Surrogate-model predictions

compound & case & theory & migration barrier [eV] \\
\hline
tetragonal tin(II) oxide & W diffusing interstitially, singly positive & ML-hybrid DFT (HSE06) & 1.22 \\
ordered zinc-blende InGaAs$_{2}$ & migration of the Se$_{As}$–V$_{As}$ pair, doubly negative & ML-predicted DFT (r2SCAN) & 2.7 \\